Machine-learning estimates, not calculations

Al2O3 in C2/m, 0 state of C_int, θ-phase
functional: surrogate r2SCAN
diffusion barrier: 1.53 eV

polar orthorhombic HfO2, F substituting for O next to the Be_Hf substitutional defect
functional: surrogate HSE06
binding energy for E_F pinned at the conduction band's bottom: 0.59 eV

4H-SiC, Ga occupying one C site as a nearest neighbour of the Si_C substitutional defect
functional: ML-predicted HSE06
remark: shallow levels aren't counted
transition level for +2/+1 relative to the VBM: 0.32 eV

rutile GeO2, +2 state of mobile interstitial Nb
functional: ML-r2SCAN
hopping barrier for long-range diffusion: 1.98 eV

low quartz (SiO2), substitutional Cu on the Si sublattice beside C at a Si site
functional: surrogate HSE06
reaction energy gain for C_Si(0) + Cu_Si(0) → C_Si–Cu_Si(0): 1.36 eV

wurtzite AlN, one K atom in an interstitial position adjacent to O at a site normally held by N
functional: ML-HSE06
remark: shallow levels aren't counted
transition level above valence band (+2/0): 4.15 eV

silicon, nearest-neighbour configuration of Ni at an interstitial site and the Ni interstitial
functional: ML-estimated HSE06
equilibrium binding energy at the conduction band's bottom: 0.12 eV

ZrO2 in P21/c, Zn migration by the vacancy mechanism, monoclinic, on Zr's site, paired with a vacancy of Zr, charge -6
functional: surrogate r2SCAN
migration barrier: 2.13 eV

cubic diamond (C), Mn_i-Na_i pair
functional: surrogate HSE06
remark: shallow levels aren't counted
energy of the +2/+1 transition above the valence band top: 2.73 eV

zinc-blende GaAs in F-43m, complex of Ga on the As site and an extra, interstitial Cr atom
functional: estimated HSE06
binding energy (attraction positive) for Ga_As(-1) + Cr_i(+1) → Ga_As–Cr_i(0): 1.49 eV

wurtzite GaN, C on Ga's site next to Ta on Ga's site
functional: ML-estimated HSE06
binding energy of the +3 complex: -0.1 eV

bulk hexagonal BN, first-neighbour pair formed by an extra K atom between lattice sites and O on the N sublattice
functional: ML-estimated HSE06
pair binding energy at total charge -1: 2 eV

cubic Sc2O3 in Ia-3, complex of the Sc monovacancy and one Mg atom in place of a host Sc atom at nearest-neighbour separation
functional: surrogate HSE06
remark: shallow levels aren't counted
transition level for -2/-4 relative to the VBM: 2.13 eV

rutile TiO2, extra C atom between lattice sites and a single Ga atom replacing Ti on neighbouring sites
functional: ML-estimated HSE06
remark: shallow levels aren't counted
E_C − ε(0/-1): 0.61 eV

2H-WSe2 in P63/mmc, La on W's site next to Nb on W's site
functional: estimated HSE06
remark: shallow levels aren't counted
ε(-1/-2) measured down from the conduction band edge: 0.56 eV

bixbyite In2O3, mobile interstitial Ni, q = +1
functional: ML-estimated r2SCAN
migration barrier: 0.66 eV

β-Ga2O3 in C2/m, one Sc atom in place of a host Ga atom next to the Be-on-Ga substitution
functional: estimated HSE06
binding energy (attraction positive) for Be_Ga(0) + Sc_Ga(0) → Be_Ga–Sc_Ga(0): 0.09 eV

2H-MoS2 in P63/mmc, Li on Mo's site next to interstitial vanadium (V, which isn't a vacancy)
functional: ML-estimated HSE06 hybrid DFT
binding energy of the complex ((Li_Mo-vanadium_i) (q = -1) formed from Li_Mo (q = -2) + vanadium_i (q = +1), isolated defects minus complex): 2.95 eV

HfZrO4 in Pc, S at a site normally held by O next to substitutional W on the Hf site, an ordered alloy
functional: surrogate HSE06
binding energy of the +4 complex: -0.09 eV

wurtzite ZnO, interstitial carbon next to a sodium atom at an interstitial site
functional: estimated HSE06
binding energy at E_F = the conduction band's bottom: 0.36 eV